PbSnxTi1−xO3 (x = 0.5)/SrHfO3 interface, pseudomorphic on CaTiO3(001)
functional: an ML model of a dielectric-dependent hybrid with spin–orbit coupling
remark: this method failed a lab check
Ev(PbSn0.5Ti0.5O3) - Ev(SrHfO3): 1.3 eV

TlRuTeO6 (P312)
functional: ML-HSE06
estimated band gap: 1.6 eV

BiCa on amorphous ZrO2 with 2 O/nm² between them
functional: ML-r²SCAN
remark: a learned potential made the glass; this method failed a lab check
metal gate effective work function: 3.8 eV

Rb4PuO4(OH)3·2H2O (P-1)
functional: ML-r²SCAN
compression modulus: 26 GPa

amorphous Ag30Ta18Sb5Te47
functional: ML-r²SCAN with HSE06's shift
remark: a learned potential made the glass; this method failed a lab check
estimated optical band gap (Tauc): 1.1 eV

Sr2MgSi2O7 (P-421m)
functional: ML-r²SCAN
ΔHf: -3.2 eV atom⁻¹

amorphous Cr93P5Y2 oxide
functional: ML-r²SCAN with HSE06's shift
remark: a learned potential made the glass; this method failed a lab check
estimated optical band gap (Tauc): 3.7 eV

Bi (R-3m, #166), dilute Si dopant
functional: ML-r²SCAN+rVV10
solution enthalpy referenced to the pure solute element: 1.2 eV

RhPtP (P42/mmc), (101) surface
functional: ML-r²SCAN
electron work function: 5.0 eV

CaF2 (111) (fluorite structure) with an Ir (001) overlayer
functional: ML-r²SCAN+rVV10 with HSE06 band edges
electron injection barrier: 4.6 eV

Zn3P6RhBr9 (P-1)
functional: ML-r²SCAN and r²SCAN+rVV10
static relative permittivity: 6.4

Sr3La2Si2O13 (C2, #5)
functional: ML-HSE06
high-frequency relative permittivity: 3.0

NaLiBaGaAlO2N2 (P2/m, #10)
functional: ML-r²SCAN
effective mass of electrons: 0.4 m_0

AlTa3N6 (Ibca, #73)
functional: ML-r²SCAN
high-frequency relative permittivity: 10

Ni3Sb/Ge (111)
functional: ML-r²SCAN with HSE06 band edges
remark: this method failed a lab check
electron injection barrier: 0.6 eV

TbSb3S6 (P21/m)
functional: ML-r²SCAN+rVV10
remark: 4f levels left out
estimated band gap: 1.1 eV

InxGa1−xN (x = 0.1875)/AlxGa1−xN (x = 0.125) interface, pseudomorphic on Al0.5Ga0.5N(10−10)
functional: ML-HSE06 with spin–orbit coupling
remark: this method failed a lab check
Ec(Al0.125Ga0.875N) - Ec(In0.1875Ga0.8125N): 0.7 eV

Ca4Mg4H4S5O5 (P-1, #2)
functional: ML-HSE06
estimated band gap: 4.4 eV

GaPoCl (Pnma, #62)
functional: ML-r²SCAN+D4
compression modulus: 19 GPa

Y2ReGe3 (Pnma, #62), (1 0 1) surface plane
functional: ML-r²SCAN
surface formation energy: 1.1 J/m²

NaBa3O2 (Pmmn), (001) surface
functional: ML-r²SCAN
electron work function: 2.3 eV

CuBSe2 (I-42d, #122), magnesium at the copper position
functional: ML-DD-RSH-CAM
remark: further charges may be stable
donor level (+/0) above Ev: 2.6 eV

bilayer CrSiTe3
functional: ML-r²SCAN+rVV10
remark: this method failed a lab check
work of adhesion (Wad): 0.27 J/m²

CsC2N5 (C2/c)
functional: ML-r²SCAN
static relative permittivity: 4.5

HfRhCu2 (P4/mmm, #123)
functional: ML-r²SCAN
ρ(300 K): 14 micro-ohm cm

Li3PdPt2 (Pmmm, #47)
functional: ML-r²SCAN
ρ(300 K): 6 micro-ohm cm

1L MoTe2 covered by a-AlInO3
functional: ML-r²SCAN with hybrid band edges
remark: a learned potential made the glass; this method failed a lab check
conduction-edge offset (AlInO3 relative to MoTe2): -0.3 eV

U2O5 (P21, #4), neutral oxygen vacancy defect, O-rich
functional: ML-r²SCAN
ΔEf: 4.4 eV

orthorhombic KAuO2 (011) on cubic GaAs (110)
functional: ML-r²SCAN+rVV10 with HSE06 band edges
Ev(KAuO2) - Ev(GaAs): -1.8 eV

Li6BBi (P4/mmm, #123)
functional: ML-r²SCAN+rVV10
shear elastic modulus: 19 GPa

NiZn on InAlAs2(110)
functional: ML-r²SCAN
interfacial energy γ: 0.9 J/m²

Sc2Ge2O7 (P21/m, #11)
functional: an ML model of a calculation of effective masses (r²SCAN on HSE06's structure, without spin-orbit coupling)
average effective mass of holes: 4 m_0